Surrogate-model predictions

[ML-estimated HSE06] sinoite (Si2N2O), P on Si's site next to interstitial C (remark: shallow levels aren't counted): transition level above valence band (-1/-3) = 6.04 eV
[ML-estimated HSE06] zinc-blende GaAs, first-neighbour pair formed by an interstitial Ni atom and the F_As substitutional defect (remark: shallow levels aren't counted): transition level above valence band (+2/0) = 0.61 eV
[estimated HSE06] β-Si3N4, Nb atom occupying a Si site paired with substitutional O on the N sublattice: complex binding energy, Nb_Si(-1) + O_N(-1) → Nb_Si–O_N(-2) = 1.57 eV
[ML-predicted HSE06] 4H-SiC, Ga_C-V_C complex (remark: shallow levels aren't counted): ε(+2/+1) above the valence band maximum = 0.47 eV
[estimated HSE06] zinc-blende AlAs (F-43m), Cd occupying one Al site next to the Be_Al substitutional defect: binding energy with the Fermi level at mid-gap = -0.31 eV
[estimated HSE06] polar orthorhombic HfO2, nearest-neighbour configuration of substitutional Li on the Hf site and substitutional Li on the Hf site: charge-conserving binding energy for Li_Hf(-3) + Li_Hf(-1) → Li_Hf–Li_Hf(-4) = 0.51 eV
[surrogate HSE06] wurtzite ZnO, Hf on Zn's site next to Mg on Zn's site: pair binding energy (Hf_Zn(+2) + Mg_Zn(0) → Hf_Zn–Mg_Zn(+2)) = 0.02 eV
[ML-estimated HSE06] beta-Ga2O3 (C2/m), nearest-neighbour pair of a single B atom replacing Ga and Sc on the Ga sublattice: pair binding energy (B_Ga(+1) + Sc_Ga(0) → B_Ga–Sc_Ga(+1)) = 0.25 eV
[ML-DFT-HSE06] A-La2O3, lanthanum self-interstitial adjacent to vanadium in an interstitial position (remark: shallow levels aren't counted): transition level above valence band (-1/-2) = 5.04 eV
[ML-HSE06] cuprite Cu2O, N replacing an O atom paired with interstitial Cr (remark: shallow levels aren't counted): +1/0 ionization level above the VBM = 1.47 eV
[surrogate HSE06] c-In2O3, Cl_O-C_i complex (remark: shallow levels aren't counted): location of ε(+5/+3) above the valence band edge = 1.41 eV
[ML-predicted HSE06] wurtzite GaN (P63mc), 1NN complex of an extra N atom between lattice sites with the Hf-on-Ga substitution: fixed-charge binding energy (q = +1) = 0.57 eV
[surrogate HSE06] zinc-blende BAs, F occupying one As site with the B monovacancy as its nearest neighbour: pair binding energy at total charge -1 = 3.37 eV
[estimated HSE06] diamond cubic Si, 1NN complex of the Cr interstitial with F at an interstitial site: binding energy (attraction positive) for Cr_i(+1) + F_i(+1) → Cr_i–F_i(+2) = -0.07 eV
[ML-estimated HSE06] MgO (Fm-3m), one As atom in place of a host O atom as a nearest neighbour of a single Be interstitial: charge-neutral pair binding energy = 3.25 eV
[ML-predicted HSE06] monoclinic ZrO2 (P21/c), substitutional phosphorus on the zirconium sublattice next to a Si_Zr substitution (remark: shallow levels aren't counted): E(-1/-3) − E_VBM = 4.9 eV
[estimated HSE06] HfZrO4 (Pc), indium at a zirconium site next to silicon replacing a hafnium atom, an ordered alloy: binding energy associated with In_Zr(-1) + Si_Hf(+1) → In_Zr–Si_Hf(0) = 0.44 eV
[ML-estimated HSE06] α-Al2O3, C on Al's site next to interstitial Ni (remark: shallow levels aren't counted): transition level above valence band (+1/0) = 4.69 eV
[estimated HSE06] diamond-cubic Ge (Fd-3m), bromine substituting for germanium paired with strontium substituting for germanium (remark: shallow levels aren't counted): +1/0 level, VBM-referenced = 0.57 eV
[ML-r2SCAN] bulk 2H-WS2, interstitial Ta atoms carrying total charge +2: rate-limiting migration barrier = 1.54 eV
[ML-r2SCAN] YF3, interstitial Zr atoms [+4], orthorhombic: kinetic barrier to long-range diffusion = 2.33 eV
[ML-estimated HSE06] rutile GeO2 (P42/mnm), F on the O sublattice as a nearest neighbour of substitutional Zn on the Ge site: energy gain upon F_O(+1) + Zn_Ge(-1) → F_O–Zn_Ge(0) = 1.12 eV
[ML-HSE06] zinc-blende ZnS, Cl on S's site next to Ta on Zn's site: charge-neutral pair binding energy = 1.21 eV
[ML-predicted HSE06] 2H-MoS2 (P63/mmc), Li on Mo's site next to W on Mo's site (remark: shallow levels aren't counted): ε(0/-1) measured down from the conduction band edge = 1.19 eV